Machine-learning estimates, not calculations

Formula, Method, Remark, Result
Ca(001) on top of K-terminated KMgF3(001), ML-predicted r²SCAN+rVV10, this method failed a lab check: a work of adhesion's change between two substrates, separation work 0.2 J/m^2
Ca(111) on LiF(001) (rock salt structure), ML-predicted r²SCAN+rVV10, this method failed a lab check: a work of adhesion's change between two substrates, separation work 0.3 J/m^2
Pm-3m CuAu3(111)/Fm-3m Co2MnGa(110) interface, ML-predicted r²SCAN+rVV10, -, ideal work of separation (W_sep) 3 J/m^2
Fm-3m CeO2(110)/I4/mmm Sr2TiO4(001) interface, ML-predicted r²SCAN+rVV10, -, ideal work of separation (W_sep) 0.8 J/m^2
Im-3m W(111)/Im-3m V(100) interface, ML-predicted r²SCAN+rVV10, -, ideal work of separation (W_sep) 5.4 J/m^2
P6/mmm YCu5(0001)/R-3m B13C2(0001) interface, ML-predicted r²SCAN+rVV10, -, ideal work of separation (W_sep) 3.9 J/m^2
Mo(110) on top of W5Si3(101), ML-predicted r²SCAN+rVV10, "this method has passed no lab check, and failed one on pairs that react", separation work 4.8 J/m^2
P6/mmm BaAg5(11-21) on P21/c MoO2(010), ML-predicted r²SCAN+rVV10, -, ideal work of separation (W_sep) 1.2 J/m^2
I-4 Ni3P(101) on Pmmn Cu3Al(100), ML-predicted r²SCAN+rVV10, -, ideal work of separation (W_sep) 3.3 J/m^2
Pnma BaCu2Se2(100) on Pnnm FeAs2(010), ML-predicted r²SCAN+rVV10, -, ideal work of separation (W_sep) 1.2 J/m^2
Pm-3m SrTiO3(100)/P4/nmm SmSF(001) interface, ML-predicted r²SCAN+rVV10, -, ideal work of separation (W_sep) 1 J/m^2
P63/mmc Ru(0001)/R-3m RbLuS2(0001) interface, ML-predicted r²SCAN+rVV10, this method failed a lab check: work of separation, ideal work of separation (W_sep) 0.4 J/m^2
Fm-3m YP(100) on Pnma NiGe(101), ML-predicted r²SCAN+rVV10, -, ideal work of separation (W_sep) 2.1 J/m^2
P21/m TaSe3(10-2)/Pm-3m Ni3Si(110) interface, ML-predicted r²SCAN+rVV10, -, ideal work of separation (W_sep) 2.1 J/m^2
P-6m2 WC(10-10)/Pm-3m CsHgF3(100) interface, ML-predicted r²SCAN+rVV10, this method failed a lab check: work of separation, ideal work of separation (W_sep) 1.3 J/m^2
AgMg(110) on top of CoSi2(110), ML-predicted r²SCAN+rVV10, "this method has passed no lab check, and failed one on pairs that react", separation work 2.3 J/m^2
I4/mmm BaO2(001)/P4mm PbTiO3(210) interface, ML-predicted r²SCAN+rVV10, -, ideal work of separation (W_sep) 1 J/m^2
Be(0001) on top of Cu2O(111), ML-predicted r²SCAN+rVV10, this method failed a lab check: a work of adhesion's change between two substrates, separation work 2.9 J/m^2
P63/mmc Be(10-11)/Pbcm PbO(100) interface, ML-predicted r²SCAN+rVV10, this method failed a lab check: work of separation, ideal work of separation (W_sep) 0.4 J/m^2
P63/mmc Ti3SiC2(0001) on P63/mmc Pt2B(10-10), ML-predicted r²SCAN+rVV10, -, ideal work of separation (W_sep) 5.5 J/m^2
Fm-3m CoSi2(111)/Pm-3m MgAg(110) interface, ML-predicted r²SCAN+rVV10, -, ideal work of separation (W_sep) 2.3 J/m^2
Pm-3m TmAu(111)/P63/mmc Ti(0001) interface, ML-predicted r²SCAN+rVV10, -, ideal work of separation (W_sep) 3 J/m^2
P6/mmm YbSi2(11-20)/R-3m PdCoO2(01-15) interface, ML-predicted r²SCAN+rVV10, -, ideal work of separation (W_sep) 3.1 J/m^2
Pm-3m LaSn3(111)/Pmmm KAuO2(001) interface, ML-predicted r²SCAN+rVV10, this method failed a lab check: work of separation, ideal work of separation (W_sep) 0.3 J/m^2
Pnma PdGe(011)/I4/mmm Ba4As2O(110) interface, ML-predicted r²SCAN+rVV10, this method failed a lab check: work of separation, ideal work of separation (W_sep) 1 J/m^2
Im-3m Mo(111)/Cmcm ScSi(001) interface, ML-predicted r²SCAN+rVV10, -, ideal work of separation (W_sep) 3.7 J/m^2
Pnnm CrB4(001) on R-3m GeSb2Te4(0001), ML-predicted r²SCAN+rVV10, this method failed a lab check: work of separation, ideal work of separation (W_sep) 1 J/m^2
Fm-3m NiSi2(111)/Cmcm LaRh(010) interface, ML-predicted r²SCAN+rVV10, -, ideal work of separation (W_sep) 2.3 J/m^2
Fm-3m Pt(100)/P63/mmc Ru2B3(10-12) interface, ML-predicted r²SCAN+rVV10, -, ideal work of separation (W_sep) 5 J/m^2
Fm-3m Yb(110)/Fm-3m YH2(111) interface, ML-predicted r²SCAN+rVV10, -, ideal work of separation (W_sep) 1.1 J/m^2
Pd(111) on top of CaWO4(112), ML-predicted r²SCAN+rVV10, this method failed a lab check: a work of adhesion's change between two substrates, separation work 0.8 J/m^2
Sn(100) on MgF2(110) (rutile structure), ML-predicted r²SCAN+rVV10, this method failed a lab check: a work of adhesion's change between two substrates, separation work 0.3 J/m^2